These calculated values have been blurred a little, so none is exact.

This section concerns the O–vacancy complex (OAs–VAs) in zinc blende AlAs (remark: the host may rearrange around O_As–v_As(-1); O_As–v_As(-2) can rearrange into a lower defect; O_As–v_As can rearrange into a lower defect; at or just beyond a band edge in HSE06), whose (-1/-2) defect level above the top of the valence band in approximate HSE06 is 1.84 eV.
Note that the approximate PBE0 (+3/+2) defect level above the top of the valence band for the Si–vacancy complex (SiAl–VAl) in α-Al₂O₃ (remark: Si_Al–v_Al(+3) can rearrange into a lower defect; the host may rearrange around Si_Al–v_Al(+3); Si_Al–v_Al(+2) can rearrange into a lower defect; the host may rearrange around Si_Al–v_Al(+2); Si_Al–v_Al can rearrange into a lower defect) is 0.68 eV.
For B on Ga's site next to interstitial N in wurtzite GaN (P63mc), we find the approximate r²SCAN (+1/0) defect level above the top of the valence band to be about 0.50 eV.
Next is the Sr–Ta complex (SrHf–TaHf) in polar orthorhombic HfO₂ (Pca2₁, #29) (remark: some electrons of Sr_Hf–Ta_Hf(-4) may be the host's own), where approximate HSE06 puts the (-2/-4) defect level above the top of the valence band at 5.4 eV.
This section concerns the vacancy–vacancy complex (VO–VO) in alpha-quartz O₂Si (remark: v_O–v_O(+2) may not be converged), whose (+2/0) defect level above the top of the valence band in approximate HSE06 is 2.8 eV.
Next is P on In's site in zinc-blende InP (F-43m), where approximate HSE06 puts the (+1/0) defect level above the top of the valence band at 1.1 eV.
Within the approximate HSE06 approximation, the (0/-1) defect level above the top of the valence band for the Al–O complex (AlSi–OC) in 4H-CSi takes the value 3.4 eV.
Method: approximate r²SCAN; property: (+1/0) defect level above the top of the valence band; structure: the N–Si complex (NO–SiY) in cubic O₃Y₂ (Ia-3, #206); value: 1.4 eV.
In the approximate HSE06 description of the B–Mg complex (BSi–MgSi) in beta-N₄Si₃, the (-2/-3) defect level above the top of the valence band is 2.9 eV.
Modelling Ga on Hf's site next to a vacancy of O in HfZrO4 (Pc, an ordered alloy) with approximate PBE0, one finds that the (+1/-1) defect level above the top of the valence band is 4.2 eV.
Approximate HSE06 (+2/+1) defect level above the top of the valence band for the La–Sr complex (LaZr–SrHf) in HfO₄Zr (Pc, #7, chemically ordered alloy) (remark: the host may rearrange around La_Zr–Sr_Hf(+2); the host may rearrange around La_Zr–Sr_Hf(+1)): about 0.36 eV.
